Estimated by a model fitted to DFT

hexagonal NbB2(0001) grown on cubic AuZn(110) | surrogate r2SCAN+rVV10 | ideal work of separation (W_sep) 3.9 J m⁻²
Cr(110) on an IrO2(101) (rutile structure) substrate | surrogate r2SCAN+rVV10 (remark: this method has passed no lab check, and failed one on pairs that react) | separation work 4.9 J m⁻²
Mo(110) on LaGaO3(010) (orthorhombic perovskite structure) | surrogate r2SCAN+rVV10 (remark: this method failed a lab check: a work of adhesion's change between two substrates) | separation work 2.9 J m⁻²
cubic Rb2O(111) grown on zinc-blende BeTe(111)B | surrogate r2SCAN+rVV10 | ideal work of separation (W_sep) 1.2 J m⁻²
I4/mcm V5Si3(110) on Pm-3m MgAu(110) | surrogate r2SCAN+rVV10 | ideal work of separation (W_sep) 2.8 J m⁻²
cubic SrPd2(111) grown on rhombohedral AgScO2(0001) | surrogate r2SCAN+rVV10 (remark: this method failed a lab check: work of separation) | ideal work of separation (W_sep) 3.3 J m⁻²
cubic FeSi(110) grown on skutterudite CoSb3(110) | surrogate r2SCAN+rVV10 | ideal work of separation (W_sep) 2.5 J m⁻²
P-3m1 PtSe2(0001) on P3121 IrGe4(10-11) | surrogate r2SCAN+rVV10 | ideal work of separation (W_sep) 0.6 J m⁻²